Throughout this document, values are a machine-learned model's estimates of what the named functional would produce, not calculations or measurements. Some random noise has been added.

Using ML-estimated r²SCAN, we find that the relaxed work of separation for the interface between CuZn(110) and strontium orthotitanate (001) (K2NiF4 type) containing F at a dose of 1.1e15 cm^-2 (remark: not checked against measurements) is 1.0 J m-2.
For the complex formed when the Au_i defect joins a vacancy whose nearest neighbours include three B in Si, the ML-estimated HSE neutral-interstitial binding energy is 5.0 eV.
Turning to substitutional Cd next to substitutional Cd in germanium (Ge), the ML-estimated HSE complex binding energy (positive = bound) for neutral pair from neutral constituents amounts to 1.1 eV.
For an overlayer of aluminum(111) on tantalum monoboride (101) (CrB type) with 0.82 ML of O at the buried interface (remark: not checked against measurements), the relaxed work of separation at the ML-estimated r²SCAN level of theory is 0.6 J m-2.
Here the relaxed work of separation for a film of magnesium(0001) on hafnium oxide (-111) (baddeleyite structure) with Mn at a coverage of 0.80 ML at the interface (remark: not checked against measurements) is given by ML-estimated r²SCAN as about 1.16 J m-2.
Note that the ML-estimated r²SCAN interfacial work of separation for copper(111) deposited over an amount of F equivalent to 0.56 ML on TiSi-terminated pentatitanium trisilicide (0001) (Mn5Si3 type) (remark: not checked against measurements) is 0.35 J m-2.
Checked the ML-estimated r²SCAN solute segregation energy (energy with the dopant at its preferred interface site less that with it in the semiconductor) for N substituting for Ge where indium (body-centred tetragonal) meets germanium(110) (remark: an idealized interface) and got about -1.54 eV.
For titanium aluminide (101)/hafnium oxide (-111) (baddeleyite structure) with 3.8 atoms/nm² of H between film and substrate (remark: this method failed a lab check: a work of adhesion's change between two substrates), ML-estimated r2SCAN+rVV10 gives the work of separation as 1.3 J m-2.
What does ML-estimated HSE give for the binding energy (positive if they attract) (between neutral defects) of the H-Co pair (H_{i}–Co_{Si}) in zinc-blende SiGe (No. 216, ordered arrangement of the alloy atoms)? 2.4 eV.
With ML-estimated r²SCAN, the interfacial work of separation for an interface holding 7.2e14 P atoms per square centimetre between aluminum(001) and alumina(0001) (corundum structure) (remark: not checked against measurements) is 0.80 J m-2.
The complex binding energy for neutral pair from neutral constituents (positive = bound) for Bi on Si's site next to Pt on Si's site in diamond cubic Si (Fd-3m), according to ML-estimated HSE, is 1.5 eV.
Property: interstitial trapping energy; system: the F_i defect attached to the Zn2V cluster in diamond cubic Si (Fd-3m) (remark: all defects neutral); ML-estimated HSE value: 2.97 eV.
The ML-estimated HSE pair binding energy (energy of the isolated neutral defects minus that of the neutral pair) for 1L tungsten diselenide with one Sn atom in place of a host W atom sitting right next to an added O atom on top of the layer is 0.7 eV.
For reference, the ML-estimated HSE pairing energy (isolated neutral defects minus neutral pair, positive if bound) for a single Li atom replacing Te directly beside the Cu_Te substitutional defect in 1L molybdenum ditelluride is 0.3 eV.
